Estimates, from a fitted model

Each compound, then its ML-estimated high-frequency permittivity
Rb4TeI6Br2 is 3.9
AgEu3I10 is 5.4
ZrPCl is 7.2
Ni2SnCdSe3S is 14
H2Se is 3.3
CuBSe2 is 7.7
H3OCl is 2.4
C0.7Si0.3 is 6.2